Approximate values from a learned model for possibly hypothetical materials.

The point defect Li_Mg in Ba2MgBiSb (space group Cmc21) (in the growth that favours it most) was studied in ML-r²SCAN+rVV10 with HSE06 band edges (remark: further charges may be stable), where its formation energy in the -1 charge state with the Fermi level at the valence band maximum equals 0.9 eV.
Within ML-r²SCAN with HSE06 band edges, the point defect Va_Ca in CaGaF5 (space group C2221) (in the growth that favours it most) (remark: further charges may be stable) is found to have a formation energy in the -1 charge state with the Fermi level at the valence band maximum of 6.0 eV.
Se vacancy in AgScSeS (space group I212121) (in the growth that favours it most) was studied in ML-r²SCAN with HSE06 band edges (remark: further charges may be stable), where its formation energy in the -1 charge state with the Fermi level at the valence band maximum equals 4.2 eV.
Within ML-r²SCAN+rVV10 with HSE06 band edges, the point defect Co_Cd in Zn2CdSiTe4 (space group I-42m) (in the growth that favours it most) (remark: further charges may be stable) is found to have a formation energy in the -1 charge state with the Fermi level at the valence band maximum of 2.0 eV.
The point defect Va_F in Na2CuNiF6 (space group P21/c) (in the growth that favours it most) was studied in ML-r²SCAN with HSE06 band edges (remark: further charges may be stable), where its formation energy in the -1 charge state with the Fermi level at the valence band maximum equals 5.4 eV.
Within ML-r²SCAN with HSE06 band edges, Ni on Mg's site in MgZn3S4 (space group P-43m) (in the growth that favours it most) (remark: further charges may be stable) is found to have a formation energy in the -1 charge state with the Fermi level at the valence band maximum of 2.9 eV.
Within ML-r²SCAN with HSE06 band edges, the point defect Mo_Sc in ScGaP2 (space group P-4m2) (in the growth that favours it most) (remark: further charges may be stable) is found to have a formation energy in the -1 charge state with the Fermi level at the valence band maximum of 3.0 eV.
The point defect Va_Zn in ZnInAsSe (space group R3m) (in the growth that favours it most) was studied in ML-r²SCAN+rVV10 with HSE06 band edges (remark: further charges may be stable), where its formation energy in the -1 charge state with the Fermi level at the valence band maximum equals 2.1 eV.
The point defect Br_Se in AlSe (space group R3m) (in the growth that favours it most) was studied in ML-r²SCAN+rVV10 with HSE06 band edges (remark: further charges may be stable), where its formation energy in the -1 charge state with the Fermi level at the valence band maximum equals 3.2 eV.
Cl on O's site in RaGeO3 (space group C2/c) (in the growth that favours it most) was studied in ML-r²SCAN with HSE06 band edges (remark: further charges may be stable), where its formation energy in the -1 charge state with the Fermi level at the valence band maximum equals 5.4 eV.
Within ML-r²SCAN with HSE06 band edges, the point defect H_i in In2Ti2O7 (space group C2/m) (in the growth that favours it most) (remark: further charges may be stable) is found to have a formation energy in the -1 charge state with the Fermi level at the valence band maximum of 6.0 eV.
Within ML-r²SCAN+rVV10 with HSE06 band edges, the point defect Sn_In in CdInSbS (space group R3m) (in the growth that favours it most) (remark: further charges may be stable) is found to have a formation energy in the -1 charge state with the Fermi level at the valence band maximum of 1.6 eV.
Within ML-r²SCAN+rVV10 with HSE06 band edges, the point defect H_i in Bi2O2(TeO3) (space group Aem2) (in the growth that favours it most) (remark: further charges may be stable) is found to have a formation energy in the -1 charge state with the Fermi level at the valence band maximum of 4.1 eV.
The point defect Te_Sr in ordered Ba0.2Sr0.8Te (space group I4/mmm) (in the growth that favours it most) was studied in ML-r²SCAN+rVV10 with HSE06 band edges (remark: further charges may be stable), where its formation energy in the -1 charge state with the Fermi level at the valence band maximum equals 3.4 eV.
Within ML-r²SCAN+rVV10 with HSE06 band edges, Cd vacancy in CdSiAs2 (space group I-42d) (in the growth that favours it most) (remark: further charges may be stable) is found to have a formation energy in the -1 charge state with the Fermi level at the valence band maximum of 2.2 eV.
The point defect Va_Zn in Ca3ZnPtO6 (space group R-3c) (in the growth that favours it most) was studied in ML-r²SCAN with HSE06 band edges (remark: further charges may be stable), where its formation energy in the -1 charge state with the Fermi level at the valence band maximum equals 2.8 eV.
Interstitial Te in Au3NbTe4 (space group P-43m) (in the growth that favours it most) was studied in ML-r²SCAN+rVV10 with HSE06 band edges (remark: further charges may be stable), where its formation energy in the -1 charge state with the Fermi level at the valence band maximum equals 3.5 eV.
Within ML-r²SCAN+rVV10 with HSE06 band edges, the point defect Va_Te in ordered Mg0.8Cd0.2Te (space group P3m1) (in the growth that favours it most) (remark: further charges may be stable) is found to have a formation energy in the -1 charge state with the Fermi level at the valence band maximum of 3.9 eV.
The point defect Va_Te in GaTe (space group C2/m) (in the growth that favours it most) was studied in ML-r²SCAN+rVV10 with HSE06 band edges (remark: further charges may be stable), where its formation energy in the -1 charge state with the Fermi level at the valence band maximum equals 2.6 eV.
The point defect In_i in ScInSe2 (space group R3m) (in the growth that favours it most) was studied in ML-r²SCAN+rVV10 with HSE06 band edges (remark: further charges may be stable), where its formation energy in the -1 charge state with the Fermi level at the valence band maximum equals 1.5 eV.
Within ML-r²SCAN with HSE06 band edges, the point defect Va_Sn in BaSnO3 (space group Pm-3m) (in the growth that favours it most) (remark: further charges may be stable) is found to have a formation energy in the -1 charge state with the Fermi level at the valence band maximum of 8.4 eV.
Within ML-r²SCAN with HSE06 band edges, Cl on O's site in SrAs2O6 (space group C2/c) (in the growth that favours it most) (remark: further charges may be stable) is found to have a formation energy in the -1 charge state with the Fermi level at the valence band maximum of 5.1 eV.
Within ML-r²SCAN with HSE06 band edges, the point defect Mg_Y in Y3ScO6 (space group Cmc21) (in the growth that favours it most) (remark: further charges may be stable) is found to have a formation energy in the -1 charge state with the Fermi level at the valence band maximum of 3.0 eV.
Within ML-r²SCAN with HSE06 band edges, the point defect F_i in Ba(PF6)F (space group P-1) (in the growth that favours it most) (remark: further charges may be stable) is found to have a formation energy in the -1 charge state with the Fermi level at the valence band maximum of 4.6 eV.